Q: What does ML-r²SCAN with HSE06 band edges give for Fe3Si on AlN(10-10) (remark: this method failed a lab check)?
A: The electron barrier height is 2.66 eV.

Task: estimate the ML-r²SCAN with HSE06 band edges result for AlN(000-1) covered by IrO2 (remark: this method failed a lab check).
Answer: electron barrier height 4.12 eV

Task: estimate the ML-r²SCAN with HSE06 band edges result for Ge(100) covered by Pd2As (remark: this method failed a lab check).
Answer: electron barrier height 0.64 eV

Q: What does ML-r²SCAN with HSE06 band edges give for 4H-SiC(0001) covered by LaH2 (remark: this method failed a lab check)?
A: The electron barrier height is 0.88 eV.

Task: estimate the ML-r²SCAN with HSE06 band edges result for O-terminated diamond(111) covered by LaIr2 (remark: this method failed a lab check).
Answer: electron barrier height 4.32 eV

Q: What does ML-r²SCAN with HSE06 band edges give for Zr3Ir on diamond(110) (remark: this method failed a lab check)?
A: The electron barrier height is 4.31 eV.

Q: What does ML-r²SCAN with HSE06 band edges give for GaSb(100) covered by PtCoO2 (remark: this method failed a lab check)?
A: The electron barrier height is 0.43 eV.

Task: estimate the ML-r²SCAN with HSE06 band edges result for HfNi2Si2 on AlGaAs2(110) (remark: this method failed a lab check).
Answer: electron barrier height 0.87 eV

Q: What does ML-r²SCAN with HSE06 band edges give for ZnO(000-1) covered by Ni (remark: this method failed a lab check)?
A: The electron barrier height is 0.02 eV.

Q: What does ML-r²SCAN with HSE06 band edges give for AlGaN2(0001) covered by YSe (remark: this method failed a lab check)?
A: The electron barrier height is 1.14 eV.

Task: estimate the ML-r²SCAN with HSE06 band edges result for Re on 3C-SiC(110) (remark: this method failed a lab check).
Answer: electron barrier height 0.53 eV

Task: estimate the ML-r²SCAN with HSE06 band edges result for CdTe(001) covered by WGe2 (remark: this method failed a lab check).
Answer: electron barrier height 0.40 eV

Q: What does ML-r²SCAN with HSE06 band edges give for RuB2 on CdS(000-1) (remark: this method failed a lab check)?
A: The electron barrier height is 0.25 eV.

Q: What does ML-r²SCAN with HSE06 band edges give for Ge(100) covered by Mo3Ga (remark: this method failed a lab check)?
A: The electron barrier height is 0.57 eV.

Q: What does ML-r²SCAN with HSE06 band edges give for Si(110) covered by HfCo, with interfacial Te (remark: this method failed a lab check)?
A: The electron barrier height is 0.24 eV.

Q: What does ML-r²SCAN with HSE06 band edges give for RuAl on Ge(111) (remark: this method failed a lab check)?
A: The electron barrier height is 0.69 eV.

Q: What does ML-r²SCAN with HSE06 band edges give for 3C-SiC(100) covered by GdSi2 (remark: this method failed a lab check; 4f levels left out)?
A: The electron barrier height is 0.43 eV.

Q: What does ML-r²SCAN with HSE06 band edges give for Si(110) covered by ScZn, with interfacial Pt (remark: this method failed a lab check)?
A: The electron barrier height is 0.40 eV.

Q: What does ML-r²SCAN with HSE06 band edges give for Si(111) covered by Sc5Si3, with interfacial Te (remark: this method failed a lab check)?
A: The electron barrier height is 0.20 eV.

Task: estimate the ML-r²SCAN with HSE06 band edges result for Ni2In on diamond(001) (remark: this method failed a lab check).
Answer: electron barrier height 4.35 eV

Task: estimate the ML-r²SCAN with HSE06 band edges result for AlSb(110) covered by WIr3 (remark: this method failed a lab check).
Answer: electron barrier height 0.90 eV

Q: What does ML-r²SCAN with HSE06 band edges give for AlAs(001) covered by Mg3La (remark: this method failed a lab check)?
A: The electron barrier height is 0.46 eV.

Task: estimate the ML-r²SCAN with HSE06 band edges result for 4H-SiC(000-1) covered by LaGe (remark: this method failed a lab check).
Answer: electron barrier height 2.21 eV

Q: What does ML-r²SCAN with HSE06 band edges give for AlGaAs2(110) covered by PdCu (remark: this method failed a lab check)?
A: The electron barrier height is 0.92 eV.

Q: What does ML-r²SCAN with HSE06 band edges give for InAlAs2(001) covered by Sc5Si3 (remark: this method failed a lab check)?
A: The electron barrier height is 0.34 eV.

Task: estimate the ML-r²SCAN with HSE06 band edges result for LaRu2 on GaAs(110) (remark: this method failed a lab check).
Answer: electron barrier height 0.59 eV

Task: estimate the ML-r²SCAN with HSE06 band edges result for AlN(0001) covered by Sr5Ge3 (remark: this method failed a lab check).
Answer: electron barrier height 1.87 eV

Q: What does ML-r²SCAN with HSE06 band edges give for diamond(110) covered by Lu3Si5 (remark: this method failed a lab check)?
A: The electron barrier height is 4.30 eV.

Q: What does ML-r²SCAN with HSE06 band edges give for Zr5Pb3 on ZnS(110) (remark: this method failed a lab check)?
A: The electron barrier height is 0.98 eV.

Q: What does ML-r²SCAN with HSE06 band edges give for Ni2In on AlGaN2(10-10) (remark: this method failed a lab check)?
A: The electron barrier height is 2.19 eV.

Q: What does ML-r²SCAN with HSE06 band edges give for AlN(000-1) covered by Ag3Sn (remark: this method failed a lab check)?
A: The electron barrier height is 3.72 eV.

Q: What does ML-r²SCAN with HSE06 band edges give for diamond(111) covered by Y5Si3 (remark: this method failed a lab check)?
A: The electron barrier height is 4.03 eV.